{"compound": "In0.9375Al0.0625P/Al0.375Ga0.625As0.625Sb0.375 on InP(001)", "method": "ML-HSE06 with spin–orbit coupling", "remark": "this method failed a lab check", "valence band lineup (In0.9375Al0.0625P measured from Al0.375Ga0.625As0.625Sb0.375) [eV]": -0.65}
{"compound": "junction between In0.125Al0.625Ga0.25As and In0.125Al0.3125Ga0.5625As0.875Sb0.125, (001) orientation, at the in-plane lattice constant of GaAs", "method": "ML-HSE06 with spin–orbit coupling", "remark": "this method failed a lab check", "valence band lineup (In0.125Al0.625Ga0.25As measured from In0.125Al0.3125Ga0.5625As0.875Sb0.125) [eV]": -0.41}